# Output of a DFT surrogate for possibly hypothetical materials (not first-principles results)

- Zr6RhSb2 (space group P-62m): ML-r2SCAN meta-GGA formation enthalpy -0.73 eV atom⁻¹
- Co(0001)/PbF$_2$(111): ML-r²SCAN+rVV10 with HSE06 band edges φ$_{Bn}$ 2.32 eV
- two-layer CaThI$_6$ slab: ML-r²SCAN+rVV10 (remark: this method failed a lab check) interfacial work of separation 0.232 J/m²
- two-layer FeC$_2$P$_2$S$_2$ slab: ML-r²SCAN+rVV10 (remark: this method failed a lab check) interfacial work of separation 0.305 J/m²
- NbN on AlGaAs$_2$(110): ML-r2SCAN meta-GGA specific interface energy γ$_i$ 0.52 J/m²
- ZnZrO$_3$ (zinc zirconate) (space group Pnma), S$_{\mathrm{i}}$: an ML model of the study of a defect (r²SCAN, against HSE06's band edges, with one trapped carrier's self-interaction removed) (remark: further charges may be stable) defect formation enthalpy at mid-gap E$_F$ under the growth conditions most favourable to the defect 4.10 eV
- glassy Ge$_{0.43}$Si$_{0.34}$Sn$_{0.23}$O$_2$: ML-r²SCAN+rVV10 (remark: a learned potential made the glass) tensile modulus 61 GPa
- Pnma Cd2GeAs4(100) on R-3m MgB9N(0001): ML-r²SCAN+rVV10 with HSE06 band edges ΔE$_v$ (Cd$_2$GeAs$_4$ relative to MgB$_9$N) 0.62 eV
- WSi2 on ZnO(0001): ML-r2SCAN meta-GGA specific interface energy γ$_i$ -0.26 J/m²
- Ba4BiSbTe (space group I212121), Te on Ba's site: ML-DD-RSH-CAM (remark: further charges may be stable) (0/−) charge transition level above the VBM 0.91 eV
- Hg$_3$GaNaAs$_4$P$_3$ (space group P-1): ML-HSE06 hybrid DFT predicted energy gap 0.81 eV
- PrNaTe$_2$ (space group Fd-3m): ML-HSE06 hybrid DFT (remark: 4f levels left out) predicted energy gap 1.63 eV
- Pt$_6$RhMn (space group Fm-3m): ML-r2SCAN meta-GGA resistivity ρ at 300 K 15.2 μΩ·cm
- W(110) [Im-3m] covered by CuBSe$_2$(103) [I-42d]: ML-r²SCAN+rVV10 (remark: this method failed a lab check) separation work 2.68 J/m²
- BiSbSe$_2$S (space group C2/m): ML-r2SCAN meta-GGA electron effective mass m* 0.249 m₀
- Re(0001)–1L h-BN interface: ML-r²SCAN+rVV10 with HSE06 band edges (remark: this method failed a lab check) φ$_{Bn}$ 2.15 eV